tetragonal AgHg2AlS4 (I-4), paired Hg-on-Al and Al-on-Hg antisites, charge: 0 by ML-r2SCAN+rVV10 -> formation energy of a close antisite pair 0.8 eV
Fr2PtH6 (Fm-3m), Fr and H on each other's sites, charge: 0 by ML-r2SCAN -> formation energy of a close antisite pair 4.4 eV